Machine-learning estimates, not calculations

formula; symmetry; case; method; remark; result
beta-Ga2O3; C2/m; Ag on Ga's site next to In on Ga's site; ML-HSE06; shallow levels aren't counted; transition level above valence band (0/-1) 1.52 eV
ZnO; P63mc; Ag migration by the interstitial mechanism, wurtzite, charge +2; ML-estimated r2SCAN; -; migration barrier 0.55 eV
m-HfO2; -; Se_O-N_O; ML-estimated HSE06; -; binding energy (positive if they attract) (Fermi level at the conduction band's bottom) 0.09 eV
ZrSiO4; I41/amd, #141; Ta_Si-Nb_Zr; ML-HSE06; -; binding energy (positive if they attract) (Nb_Zr(+1) + Ta_Si(+1) → Nb_Zr–Ta_Si(+2)) -0.09 eV
ZnGaInO4; P2/m, #10; Be_Zn-As_Zn, an ordered alloy; ML-HSE06; shallow levels aren't counted; transition level above valence band (+3/+2) 1.73 eV
hexagonal BN; -; Cu_i-Sc_B; surrogate HSE06; shallow levels aren't counted; transition level above valence band (+1/0) 3.71 eV
monoclinic ZrO2; P21/c, #14; Mg_Zr-Ba_Zr; ML-predicted HSE06; -; binding energy (positive if they attract) (Ba_Zr(-2) + Mg_Zr(-2) → Ba_Zr–Mg_Zr(-4)) -0.26 eV
diamond cubic Si; Fd-3m, #227; substitutional vanadium neighboring substitutional Ag; surrogate HSE06; -; binding energy (positive if they attract) (Fermi level at the conduction band's bottom) 1.33 eV
ZrHfO4; Pc, #7; Y_Hf-Ti_Zr, an ordered alloy; surrogate HSE06; shallow levels aren't counted; transition level above valence band (+1/0) 0.61 eV
HfSiO4; I41/amd, #141; Na_i-F_O; surrogate HSE06; -; binding energy (positive if they attract) (F_O(+1) + Na_i(+1) → F_O–Na_i(+2)) -0.32 eV
C; Fd-3m, #227; K_i-P_C; surrogate HSE06; -; binding energy (positive if they attract) (P_C(0) + K_i(+1) → P_C–K_i(+1)) 0.08 eV
ZnTe; F-43m, #216; V_Zn-Mg_Zn; ML-estimated HSE06; -; binding energy (positive if they attract) (between neutral defects) 0.21 eV